Mg6ZrScO8 (P4/mmm, #123) / ML-r2SCAN / K0 168 GPa
Rb2Ti5V5Se16 (P63/m) / ML-r2SCAN / K0 39.1 GPa
KTl3Ta4O12 (P4/mmm, #123) / ML-r2SCAN / K0 180 GPa
Hf5Ti5IrRh (P3, #143) / ML-r2SCAN / K0 131 GPa
Zn2HfO4 (C2/m, #12) / ML-r2SCAN / K0 114 GPa
La4HgTe3 (Pm-3m, #221) / ML-r2SCAN+rVV10 / K0 58 GPa
La2Al5Cu11Ni18 (P1, #1) / ML-r2SCAN / K0 157 GPa
BaLaSnSb2Pb2 (Cm) / ML-r2SCAN+rVV10 / K0 42.3 GPa